# Predictions of a model fitted to DFT (not simulated directly)

formula, symmetry, system, method, formation energy [eV]
Ba2BiO2(AsO4), Cmc21, "neutral O vacancy, O-rich", ML-r2SCANh, 2.82
AlTa3S4 (aluminum tantalum sulfide), "Pm-3m, no. 221", "neutral missing Al atom (v_{Al}), Al-rich conditions", ML-DFT-r2SCAN, -0.78
Zr3Co2Si4, C2/m, "neutral Si vacancy, Si-rich", ML-DFT-r2SCAN, 2.72
Ba15ZnO16 (barium zinc oxide), "P4/mmm, no. 123", "neutral missing Zn atom (v_{Zn}), Zn-rich conditions", ML-DFT-r2SCAN, 3.66
Sn-Au compound Sn6Au, "R-3m, no. 166", "neutral missing Au atom (v_{Au}), Au-rich conditions", ML-DFT-r2SCAN, 0.97
Y6CN5, "C2/m, no. 12", "neutral missing N atom (v_{N}), N-rich conditions", ML-DFT-r2SCAN, 1.33
AlIn7As8, Pmm2, "neutral As vacancy, As-rich", ML-DFT-r2SCAN, 2.68
Mg2IrAs (magnesium iridium arsenide), "F-43m, no. 216", "neutral missing Ir atom (v_{Ir}), Ir-rich conditions", ML-DFT-r2SCAN, 0.01
copper indium selenide, "I-42d, no. 122", "neutral missing In atom (v_{In}), In-rich conditions", ML-DFT-r2SCAN, 2.63
Ca2IrO4 (calcium iridium oxide), "I41/acd, no. 142", "neutral missing O atom (v_{O}), O-rich conditions", ML-DFT-r2SCAN, 3.28
Sc3HfC (scandium hafnium carbide), "Pm-3m, no. 221", "neutral missing C atom (v_{C}), C-rich conditions", ML-DFT-r2SCAN, 2.05
Sm5YN4, P2/c, "neutral N vacancy, N-rich", ML-DFT-r2SCAN, 4.10
Dy5InGe2 (dysprosium indium germanide), "I4/mcm, no. 140", "neutral missing In atom (v_{In}), In-rich conditions", ML-DFT-r2SCAN, 3.07
La18Zr6As3Pd2S10, "C2/m, no. 12", "neutral missing Zr atom (v_{Zr}), Zr-rich conditions", ML-r2SCAN+rVV10, 1.58
Ba2Ta15O32 (barium tantalum oxide), "R-3, no. 148", "neutral missing O atom (v_{O}), O-rich conditions", ML-DFT-r2SCAN, 5.77
Sc7Ga(AsO4)8, "P4/mbm, no. 127", "neutral missing O atom (v_{O}), O-rich conditions", ML-r2SCANh, 2.05
Ca-Pt-Zn compound Ca3Pt2Zn, "Pnma, no. 62", "neutral missing Pt atom (v_{Pt}), Pt-rich conditions", ML-DFT-PBEsol, 1.99
La3AuO6 (lanthanum gold oxide), "P-1, no. 2", "neutral missing O atom (v_{O}), O-rich conditions", ML-r2SCANh, 2.48
Hg4TeO3, "Pmm2, no. 25", "neutral missing O atom (v_{O}), O-rich conditions", ML-r2SCAN+rVV10, 1.04
Ba-Mg-Ag compound BaMgAg2, "Cmcm, no. 63", "neutral missing Ag atom (v_{Ag}), Ag-rich conditions", ML-DFT-r2SCAN, 0.71
IrGa2O4, Imma, "neutral O vacancy, O-rich", ML-r2SCAN+U, 3.39
P2Cr2N, "R-3m, no. 166", "neutral missing Cr atom (v_{Cr}), Cr-rich conditions", ML-DFT-r2SCAN, 2.38
Hf6Mo2Pb3N5 (hafnium molybdenum lead nitride), "P-4, no. 81", "neutral missing N atom (v_{N}), N-rich conditions", ML-DFT-r2SCAN, 3.63
Ba4Be4Ge19 (barium beryllium germanide), "I-43m, no. 217", "neutral missing Be atom (v_{Be}), Be-rich conditions", ML-DFT-r2SCAN, 1.16
YAg2Ge2 (yttrium silver germanide), "Amm2, no. 38", "neutral missing Y atom (v_{Y}), Y-rich conditions", ML-DFT-r2SCAN, 3.71
TaNbN2 (tantalum niobium nitride), "P63/mmc, no. 194", "neutral missing N atom (v_{N}), N-rich conditions", ML-DFT-r2SCAN, 3.53
YScS2 (yttrium scandium sulfide), "R-3m, no. 166", "neutral missing Sc atom (v_{Sc}), Sc-rich conditions", ML-r2SCAN+rVV10, 1.00
Sr4PtO6 (strontium platinum oxide), "R-3c, no. 167", "neutral missing Pt atom (v_{Pt}), Pt-rich conditions", ML-DFT-r2SCAN, 5.72
Ta3CoNi6PdRu8, P4/m, "neutral Ta vacancy, Ta-rich", ML-DFT-r2SCAN, 4.01
Zr-Zn-Pd compound Zr3Zn3Pd, "Fd-3m, no. 227", "neutral missing Zn atom (v_{Zn}), Zn-rich conditions", ML-DFT-r2SCAN, 2.01
FeNb11O12 (iron niobium oxide), "I4/mmm, no. 139", "neutral missing O atom (v_{O}), O-rich conditions", ML-r2SCAN+U, 4.81
Zr2Ti5Co2Pd, P4/mbm, "neutral Zr vacancy, Zr-rich", ML-DFT-r2SCAN, 2.85